Calculated results with some random noise added

1. fluorite CeO2, Sc on the Ce site paired with a vacancy on the O site: approximate HSE06 association energy for Sc_Ce(-1) + v_O(+2) → Sc_Ce–v_O(+1) 0.87 eV
2. alpha-GaN, 1NN complex of the Be_i defect with the P-on-N substitution: approximate HSE06 (remark: the host may rearrange around P_N–Be_i(0)) binding energy (positive if they attract) (Fermi level at the conduction band's bottom) 0.31 eV
3. diamond-cubic Ge, In in place of one Ge atom paired with Sn on the Ge site: approximate HSE06 binding energy of the pair in charge state -1 0.3 eV
4. monoclinic HfO2 (P21/c), 1NN complex of substitutional Sr on the Hf site with the F_i defect: approximate HSE06 (remark: Sr_Hf–F_i can rearrange into a lower defect; F_i can rearrange into a lower defect) reaction energy gain for Sr_Hf(-2) + F_i(-1) → Sr_Hf–F_i(-3) 0.75 eV